ML estimates for known or invented materials (not calculations)

AuIn₂/Si(001) / ML-r2SCAN with HSE06 band edges (remark: this method failed a lab check) / Ec − EF at the interface: 0.67 eV
amorphous Ti50Al50 oxide / ML-r2SCAN+rVV10 (remark: a learned potential made the glass) / mass density: 3.60 g/cm³
In₀.₃₁₂₅Ga₀.₆₈₇₅As₀.₂₅P₀.₇₅/Al₀.₅Ga₀.₅As₀.₇₅Sb₀.₂₅ heterojunction grown on InAs(110) / ML-HSE06 + SOC (remark: this method failed a lab check) / valence band offset Ev(In₀.₃₁₂₅Ga₀.₆₈₇₅As₀.₂₅P₀.₇₅) − Ev(Al₀.₅Ga₀.₅As₀.₇₅Sb₀.₂₅): -0.11 eV
Zn2As3Rh3Se2O20 (space group I41/a) / an ML model of a calculation of effective masses (r2SCAN on HSE06's structure, without spin-orbit coupling) / direction-averaged hole mass: 9.2 m_e